Q: What does ML-r²SCAN give for Co21Te8Os8Rh3 (Pm-3m) (remark: without LO-TO splitting)?
A: The highest-frequency Γ mode without LO–TO splitting is 286 cm-1.

Task: estimate the ML-r2SCAN+rVV10 result for the (2 1 0) face of MgS (Pnma) (from the bulk band edges).
Answer: ionization potential 6.3 eV

Q: What does ML-r²SCAN give for the (11-21) surface of Cr4Fe3Ni9Pt2 (P6/mmm)?
A: The surface energy per unit area is 2.2 J/m2.

Task: estimate the ML-r²SCAN result for the (1 1 0) face of InGa2AlO6 (Pna21) (from the bulk band edges).
Answer: ionization potential 7.6 eV

Task: estimate the ML-HSE result for TiPt3O8 (Pmc21).
Answer: estimated energy band gap 2.0 eV

Q: What does ML-r²SCAN give for Lu3V on top of ZrO2, with 4.5 interfacial O atoms per nm² (remark: a learned potential made the glass; this method failed a lab check)?
A: The WF_eff is 3.5 eV.

Task: estimate the ML-r2SCAN+rVV10 with HSE06 band edges result for P63/mmc MoSe2(0001) on F-43m InP(100).
Answer: band offset VBM(film) − VBM(substrate) -0.4 eV

Q: What does ML-r²SCAN give for Te27Al12.1O38.4N22.5 glass (remark: a learned potential made the glass)?
A: The estimated band gap (tail states included) is 1.9 eV.

Task: estimate the ML-r2SCAN+rVV10 result for Nb3TiSe8 (R-3m).
Answer: ΔEf -1.0 eV/atom

Q: What does ML-r2SCAN+D3 give for Se-Te-Si-Sb glass (27 at.% Te, 19 at.% Si and 3 at.% Sb, balance Se) (remark: a learned potential made the glass)?
A: The formation energy E_f is -0.2 eV/atom.

Q: What does ML-r²SCAN give for a dilute Cu solute in Zn (Fm-3m)?
A: The impurity solution energy relative to its pure element is 0.1 eV.

Q: What does ML-r2SCAN+rVV10 with HSE06 band edges give for monolayer PtSe2 on Tl(0001) (remark: this method failed a lab check)?
A: The barrier height ΦBn is 0.6 eV.